Surrogate-model predictions

crystal; theory; remark; work of separation W_sep [J/m^2]
P6/mmm NbB2(0001) on P4/mmm MnIr(112); ML-predicted r2SCAN+rVV10; -; 4.77
Cu3Au(100) (Pm-3m) deposited on lithium orthoniobate (100) (I-43m); ML-predicted r2SCAN+rVV10; this method failed a lab check: work of separation; 0.79
NbRh3(100) (Pm-3m) deposited on PtSb(10-10) (P6_3/mmc); ML-predicted r2SCAN+rVV10; -; 2.91
cadmium fluoride (110) (Fm-3m) deposited on SrBiO3(010) (P2_1/c); ML-predicted r2SCAN+rVV10; -; 1.15
LuRh2(110) (Fd-3m) deposited on HoTl(110) (Pm-3m); ML-predicted r2SCAN+rVV10; -; 3.41
aluminum fluoride (0001) (R-3c) deposited on barium germanate (001) (P2_12_12_1); ML-predicted r2SCAN+rVV10; -; 0.49
rhenium(0001) (P6_3/mmc) deposited on indium phosphide (100) (F-43m); ML-predicted r2SCAN+rVV10; this method failed a lab check: work of separation; 3.18
ScRh3(111) (Pm-3m) deposited on pentamolybdenum trisilicide (110) (I4/mcm); ML-predicted r2SCAN+rVV10; -; 4.66
zinc(10-10) (P6_3/mmc) deposited on zirconium digermanide (010) (Cmcm); ML-predicted r2SCAN+rVV10; -; 1.9
Pnnm CrB4(100) on P63/m Si3N4(10-10); ML-predicted r2SCAN+rVV10; this method failed a lab check: work of separation; 3.4
dititanium nitride (111) (P4_2/mnm) deposited on cadmium silicon arsenide (110) (I-42d); ML-predicted r2SCAN+rVV10; this method failed a lab check: work of separation; 2.62
Mo3B2(100) (P4/mbm) deposited on niobium nitride (10-11) (P-6m2); ML-predicted r2SCAN+rVV10; -; 4.29
chromium dioxide (110) (P4_2/mnm) deposited on CdZnTe2(112) (P-4m2) [zincblende (110)]; ML-predicted r2SCAN+rVV10; this method failed a lab check: work of separation; 0.98
Fm-3m Li2Se(110) on R-3m Bi2Se3(0001); ML-predicted r2SCAN+rVV10; -; 0.24
I4/mcm Hf2Ge(101) on R-3m RbPrSe2(10-14); ML-predicted r2SCAN+rVV10; this method failed a lab check: work of separation; 1.1
CoPt(101) (P4/mmm) deposited on calcium pyrovanadate (001) (P-1); ML-predicted r2SCAN+rVV10; this method failed a lab check: work of separation; 0.93
trinickel diselenide (10-11) (R32) deposited on palladium diarsenide (100) (Pa-3); ML-predicted r2SCAN+rVV10; -; 1.58
sodium bifluoride (01-12) (R-3m) deposited on sodium fluoride (100) (Fm-3m); ML-predicted r2SCAN+rVV10; -; 0.41
hafnium diboride (11-20) (P6/mmm) deposited on aluminum nitride (11-20) (P6_3mc); ML-predicted r2SCAN+rVV10; this method failed a lab check: work of separation; 2.48
lithium(110) (Im-3m) deposited on aluminum nitride (10-10) (P6_3mc); ML-predicted r2SCAN+rVV10; this method failed a lab check: work of separation; 1.57
Fd-3m LuRh2(100) on P6/mmm HfB2(11-20); ML-predicted r2SCAN+rVV10; -; 4.75
tantalum dioxide (100) (P4_2/mnm) deposited on FeNi3(110) (Pm-3m); ML-predicted r2SCAN+rVV10; -; 1.99
V6Si5(010) (Ibam) deposited on rubidium fluoride (100) (Fm-3m); ML-predicted r2SCAN+rVV10; this method failed a lab check: work of separation; 0.73
Pm-3m TiRu(110) on P42/mnm MgH2(101); ML-predicted r2SCAN+rVV10; this method failed a lab check: work of separation; 2.47